To the reader: each result here is what a machine-learned model estimates the named functional would give, not a calculation or measurement. Some random noise has been added.

Q: What is the ML-estimated r2SCAN work of separation after relaxation for the Rh (111)/Si-ended La2SiO5 (010) junction incorporating H impurities at 8.1e14 cm⁻² (remark: not checked against measurements)? A: about 0.6 J/m^2.
Method: ML-estimated r2SCAN+rVV10; property: work of adhesion (energy per area to part the interface into relaxed surfaces, leaving the impurity where the energy is lower); structure: Sc2O3 (110) coated with Ag (001), with Ti at a coverage of 1/2 ML at the boundary (remark: this method failed a lab check: a work of adhesion's change between two substrates); value: about 2.68 J/m^2.
Going by ML-estimated r2SCAN, the impurity-modified work of separation for Cr (110)/Ni2Si (100) with a sheet density of 3.9e14 P atoms per cm² between film and substrate (remark: not checked against measurements) should be about 2.7 J/m^2.
This section concerns the interface between Ni (111) and ZnAl2O4 (001) containing 1/4 ML of C (remark: not checked against measurements), whose relaxed separation work in ML-estimated r2SCAN is 1.1 J/m^2.
Note that the ML-estimated r2SCAN+rVV10 relaxed work of separation for a layer of In (101) on a substrate of VC (001) with F at 14.0 atoms per nm² sandwiched between them (remark: this method has passed no lab check, and failed one on pairs that react) is 1.2 J/m^2.
The ML-estimated r2SCAN+rVV10 number for the relaxed work of separation (impurity left on the energetically preferred surface) of an interface holding Mn impurities at 3.8e14 cm⁻² between Pd (001) and Y2O3 (110) (remark: this method failed a lab check: a work of adhesion's change between two substrates) is 1.81 J/m^2.
As for Ru (0001) in contact with Y2SiO5 (-111) across an interface containing Mn at a dose of 2.6e14 cm^-2 (remark: not checked against measurements), the separation energy per unit area (after relaxation, impurity kept on the side that minimizes the energy) with ML-estimated r2SCAN comes out at 1.1 J/m^2.
At the ML-estimated r2SCAN level, the interfacial work of separation for Cu (111) on MoB2 (10-14) with 0.42 ML of N where the two meet (remark: not checked against measurements) is about 1.53 J/m^2.
According to ML-estimated r2SCAN+rVV10, the relaxed separation energy per unit area for Al3Sc (111) on ZrC (001) with F at a dose of 6.8e14 cm^-2 between them (remark: this method has passed no lab check, and failed one on pairs that react) equals 1.4 J/m^2.
For a system consisting of La2SiO5 (-101) coated with CuPd (110), with C at 2.8 atoms per nm² at the boundary (remark: not checked against measurements), the ML-estimated r2SCAN relaxed film-substrate work of separation is about 0.88 J/m^2.
The short answer is that the ML-estimated r2SCAN relaxed adhesion energy (work per area to split the interface, minimized over which surface keeps the impurity) for an interface holding Si at 8.8 atoms per nm² between Ni (001) and TiO2-ended BaTiO3 (001) (remark: not checked against measurements) is 1.7 J/m^2.
Applied to the Ni (111)/Pt-ended PtCoO2 (0001) stack with 6.3e14 Ti atoms per square centimetre between the layers (remark: not checked against measurements), ML-estimated r2SCAN gives the separation energy per unit area (after relaxation, impurity kept on the side that minimizes the energy) as about 3.4 J/m^2.
With the ML-estimated r2SCAN functional, the relaxed interfacial work of separation for the W (110)/MoSi2 (101) boundary decorated with S at 0.50 monolayer coverage (remark: not checked against measurements) works out to 0.91 J/m^2.
The ML-estimated r2SCAN+rVV10 prediction for the impurity-modified work of separation of La (111) on Ti-ended TiB2 (0001) with 1.1e15 atoms/cm² of H trapped beneath the film (remark: this method has passed no lab check, and failed one on pairs that react) is 1.9 J/m^2.
What does ML-estimated r2SCAN+rVV10 give for the relaxed work of adhesion of Sn (100)/RuB2 (210) with F at 1.25 monolayer coverage between film and substrate (remark: this method has passed no lab check, and failed one on pairs that react)? 1.0 J/m^2.
Based on ML-estimated r2SCAN+rVV10, the film-substrate work of separation (including relaxation, with the impurity remaining on the surface where it is more stable) for the Pb (111)/RuB2 (110) boundary decorated with an amount of S equivalent to 0.60 ML (remark: this method has passed no lab check, and failed one on pairs that react) is estimated at 0.7 J/m^2.
The ML-estimated r2SCAN+rVV10 result for the relaxed work of separation of RuAl (110) on ScB2 (10-11) with H at an areal density of 7.2 nm^-2 trapped beneath the film (remark: this method has passed no lab check, and failed one on pairs that react) is 1.8 J/m^2.
System: Re (0001) bonded to Ta-ended Ta2B (001) with 2.0 atoms/nm² of B in between (remark: not checked against measurements); functional: ML-estimated r2SCAN; work of separation (relaxed separated slabs minus the joined interface, per unit area, with the impurity on its preferred side): 5.3 J/m^2.
